formula	space group	system	method	remark	result
Sr2Ag4In3	Cmce, orthorhombic	-	ML-DFT-r2SCAN	-	shear modulus of elasticity 18.9 GPa
SrCuSF	P4/nmm	S vacancy	ML-DFT-HSE06	further charges may be stable	donor level (+/0) above Ev 0.55 eV
EuSn22TaO48	Cmm2, orthorhombic	-	ML-DFT-r2SCAN	-	incompressibility 207 GPa
SrMg2As2	P-3m1	Li on Sr's site	ML-r2SCAN+rVV10 with HSE06 band edges	further charges may be stable	donor level (+/0) above Ev 0.01 eV
MgZnTe2	P-4m2	Na on Mg's site	an ML model of the study of a defect (r2SCAN+rVV10, against HSE06's band edges, with one trapped carrier's self-interaction removed)	further charges may be stable	mid-gap defect formation energy in the most favourable chemical-potential limit 0.41 eV
Si(001)/Yb3Ge5 interface	-	-	ML-r2SCAN with HSE06 band edges	this method failed a lab check	n-SBH 0.15 eV
amorphous Al74Nb19Y7 oxide	-	-	ML-r2SCAN+rVV10	a learned potential made the glass	formation energy -3.19 eV/atom
CaSn2O3	Pnma	(101) surface, from the bulk band edges	ML-DFT-HSE06	-	ionisation energy 4.68 eV
La2O3	P-3m1, trigonal	(01-11) surface plane	ML-DFT-r2SCAN	-	ionisation energy 5.04 eV
Li2CaMo6Se8	P1, triclinic	-	ML-DFT-r2SCAN	-	incompressibility 57 GPa
Be(0001)/LaScO3(010) interface	-	-	ML-r2SCAN+rVV10 with HSE06 band edges	-	n-SBH 2.77 eV
CuZn(110)/α-silicon nitride-structured Si3N4(0001) interface	-	-	ML-r2SCAN+rVV10 with HSE06 band edges	-	n-SBH 3.96 eV
Pd3Sn2Sb	Cmcm	(010) surface	ML-DFT-r2SCAN	-	vacuum work function 4.54 eV
Y2LiZn2	C2/m, monoclinic	-	ML-DFT-r2SCAN	-	estimated electronic band gap 0.00 eV
C16H34Ca2N8O2PdS4	P-1, triclinic	-	ML-r2SCAN+rVV10	-	mh* 10.5 m₀
Cu2Cd3Al2S2Cl6	P-1, triclinic	-	ML-HSEsol	-	high-frequency relative permittivity 3.81